Subject: Mn3Nb7B8 ML-estimated Debye temperature θ_D
Hi, the value is 698 K. Subject: Ga0.6Sb1.4S0.06 ML-estimated fundamental band gap
Hi, the value is 0.53 eV. Subject: H6PtN2O0.01Cl1.99 (P4/mnc, no. 128) ML-estimated fundamental band gap
Hi, the value is 3.58 eV. Subject: KGeCuSe3 ML-estimated fundamental band gap
Hi, the value is 1.83 eV. Subject: MnS2O6 ML-estimated high-frequency dielectric constant
Hi, the value is 2.28. Subject: LiBH3C2AgF4 ML-estimated volume per atom
Hi, the value is 10.62 Å³. Subject: BaNb0.9Cr0.1O2N ML-estimated fundamental band gap
Hi, the value is 1.63 eV. Subject: AgGaO0.5Se1.5 [R-3m, no. 166] ML-estimated static dielectric constant
Hi, the value is 12.7.